{"formula": "crystalline Tc in contact with a-HfO2, with 4.5 interfacial O atoms per nm²", "xc": "ML-r2SCAN", "remark": "a learned potential made the glass", "unrelaxed W_sep [J m⁻²]": 2.30}